Machine-learning estimates, not calculations

orthorhombic Rb2S5(001)/orthorhombic Ca3SiO(001) junction | surrogate r2SCAN+rVV10 | work of separation: 1.88 J/m2
orthorhombic Mo2C(111)/hexagonal AlN(10-10) junction | surrogate r2SCAN+rVV10 (remark: this method failed a lab check: work of separation) | work of separation: 2.44 J/m2
hexagonal LaGa2(0001)/hexagonal MoP(10-10) junction | surrogate r2SCAN+rVV10 | work of separation: 3.16 J/m2
tetragonal NbGa3(101)/tetragonal Pr2O2Te(101) junction | surrogate r2SCAN+rVV10 (remark: this method failed a lab check: work of separation) | work of separation: 1.11 J/m2
TaN(10-11) [P-6m2]/tetragonal Sr2TiO4(001) junction | surrogate r2SCAN+rVV10 (remark: this method failed a lab check: work of separation) | work of separation: 2.61 J/m2
orthorhombic FeAl3Si2(001)/orthorhombic PdP2O6(010) junction | surrogate r2SCAN+rVV10 (remark: this method failed a lab check: work of separation) | work of separation: 1.53 J/m2
cubic ZrW2(111)/cubic Pd3Sn(111) junction | surrogate r2SCAN+rVV10 | work of separation: 4.27 J/m2
tetragonal MoSi2(001)/cubic ScSe(100) junction | surrogate r2SCAN+rVV10 | work of separation: 1.86 J/m2
hexagonal Os(0001)/trigonal Ta2N(11-2-1) junction | surrogate r2SCAN+rVV10 | work of separation: 5.17 J/m2
tetragonal MgGeAs2(001)/orthorhombic BaCeO3(010) junction | surrogate r2SCAN+rVV10 | work of separation: 1.15 J/m2
monoclinic Nb2Se(001)/tetragonal BaAl2Te4(100) junction | surrogate r2SCAN+rVV10 (remark: this method failed a lab check: work of separation) | work of separation: 0.37 J/m2
cubic Mo3Ge(100)/cubic PrH2(111) junction | surrogate r2SCAN+rVV10 | work of separation: 2.48 J/m2
Pm-3m ScAl3(100) on P63/mmc AgCoO2(0001) | surrogate r2SCAN+rVV10 (remark: this method failed a lab check: work of separation) | work of separation: 2.61 J/m2
P6/mmm LaCu2(10-11) on P6/mmm TaB2(10-12) | surrogate r2SCAN+rVV10 | work of separation: 3.03 J/m2
hexagonal NbN(10-11)/rhombohedral NaLuS2(0001) junction | surrogate r2SCAN+rVV10 (remark: this method failed a lab check: work of separation) | work of separation: 0.76 J/m2
cubic Nb(111)/rhombohedral RbHoSe2(10-11) junction | surrogate r2SCAN+rVV10 (remark: this method failed a lab check: work of separation) | work of separation: 1.32 J/m2
orthorhombic PbCl2(100)/orthorhombic KO(010) junction | surrogate r2SCAN+rVV10 | work of separation: 0.27 J/m2
tetragonal RuO2(100)/trigonal Si3N4(10-10) junction | surrogate r2SCAN+rVV10 (remark: this method failed a lab check: work of separation) | work of separation: 4.99 J/m2
tetragonal BaS3(100)/orthorhombic Ca2GeO4(101) junction | surrogate r2SCAN+rVV10 | work of separation: 0.95 J/m2
cubic BaNbO3(110)/tetragonal CuGaSe2(101) junction | surrogate r2SCAN+rVV10 (remark: this method failed a lab check: work of separation) | work of separation: 0.88 J/m2
cubic PtIn2(110)/cubic Cu3NbSe4(110) junction | surrogate r2SCAN+rVV10 (remark: this method failed a lab check: work of separation) | work of separation: 1.01 J/m2
Fm-3m Rb2S(111) on P63mc CdBr2(0001) [4H polytype] | surrogate r2SCAN+rVV10 | work of separation: 0.19 J/m2
tetragonal NbRu(111)/cubic RuSi(110) junction | surrogate r2SCAN+rVV10 (remark: this method failed a lab check: work of separation) | work of separation: 4.88 J/m2
cubic PdGa(100)/tetragonal FePd(001) junction | surrogate r2SCAN+rVV10 | work of separation: 3.39 J/m2
hexagonal AuSn(0001)/cubic LaAlO3(110) junction | surrogate r2SCAN+rVV10 (remark: this method failed a lab check: work of separation) | work of separation: 0.87 J/m2
cubic Ir(111)/SiO2(001) [P41212] junction | surrogate r2SCAN+rVV10 (remark: this method failed a lab check: work of separation) | work of separation: 1.84 J/m2
rhombohedral HgIn(10-14)/tetragonal MoO2(101) junction | surrogate r2SCAN+rVV10 | work of separation: 1.25 J/m2
hexagonal CuScO2(10-10)/cubic BP(111)A junction | surrogate r2SCAN+rVV10 | work of separation: 1.23 J/m2
Zn(0001)/SiO2(111) (α-cristobalite structure) | surrogate r2SCAN+rVV10 (remark: this method failed a lab check: a work of adhesion's change between two substrates) | work of separation: 0.35 J/m2
rhombohedral KNO3(11-20)/rhombohedral RbHoSe2(10-14) junction | surrogate r2SCAN+rVV10 | work of separation: 0.44 J/m2
monoclinic ZrSe3(001)/monoclinic LaTaO4(100) junction | surrogate r2SCAN+rVV10 | work of separation: 0.49 J/m2
cubic YRh2(111)/cubic PdCu3(111) junction | surrogate r2SCAN+rVV10 | work of separation: 3.35 J/m2